- tetragonal ZrAlAg2Bi4 intermetallic (P4mm): ML-r²SCAN+rVV10 imaginary dielectric function ε2 (interband only) at 0.75 eV 41.1
- Co3InN (Pm-3m), (111) surface: ML-r²SCAN direction-averaged surface stress (tensile positive) 1.93 N/m
- Cu2InAlS4 (I-42m), Bi on In's site: ML-r²SCAN with HSE06 band edges (remark: further charges may be stable) trap depth Ec − Et (0/-1) 0.31 eV
- MoRhAs2 (P3m1): ML-r²SCAN imaginary dielectric function ε2 (interband only) at 0.75 eV 20.6